Neural-network predictions for materials that may not exist (not calculations).

When AlAs0.5625Sb0.4375/Al0.5625Ga0.4375As on GaSb(001) is calculated with ML-HSE06 with spin–orbit coupling (remark: this method failed a lab check), the electron barrier from the first layer into the second is -0.26 eV.
When the InAs–Al$_{0.75}$Ga$_{0.25}$As$_{0.5}$P$_{0.5}$ heterointerface, coherently strained to (110)-oriented InP$_{0.9375}$Sb$_{0.0625}$ is calculated with ML-HSE06 with spin–orbit coupling (remark: this method failed a lab check), the electron barrier from the first layer into the second is 0.58 eV.
We ran ML-HSE06 with spin–orbit coupling on In0.5625Al0.4375P/In0.5625Ga0.4375P on GaAs(001) (remark: this method failed a lab check) and found that its electron barrier from the first layer into the second is -0.11 eV.
When the In$_{0.1875}$Ga$_{0.8125}$As$_{0.25}$Sb$_{0.75}$–AlGaSb (Al fraction 0.625) heterointerface, coherently strained to (001)-oriented InP is calculated with ML-HSE06 with spin–orbit coupling (remark: this method failed a lab check), the electron barrier from the first layer into the second is 0.32 eV.
When Si0.9375Sn0.0625/Si0.5Ge0.5 on Si(110) is calculated with ML-HSE06 with spin–orbit coupling (remark: this method failed a lab check), the electron barrier from the first layer into the second is 0.19 eV.
We ran ML-HSE06 with spin–orbit coupling on the In$_{0.125}$Ga$_{0.875}$As$_{0.5625}$P$_{0.4375}$–GaAsP (P fraction 0.75) heterointerface, coherently strained to (001)-oriented GaAs (remark: this method failed a lab check) and found that its electron barrier from the first layer into the second is 0.04 eV.
We ran ML-HSE06 with spin–orbit coupling on the ZnCdSe (Zn fraction 0.3125)–In$_{0.3125}$Ga$_{0.6875}$P$_{0.125}$Sb$_{0.875}$ heterointerface, coherently strained to (001)-oriented InP (remark: this method failed a lab check) and found that its electron barrier from the first layer into the second is 0.52 eV.
When the InAlAs (In fraction 0.5625)–CdS heterointerface, coherently strained to (110)-oriented In$_{0.75}$Al$_{0.25}$P is calculated with ML-HSE06 with spin–orbit coupling (remark: this method failed a lab check), the electron barrier from the first layer into the second is -0.56 eV.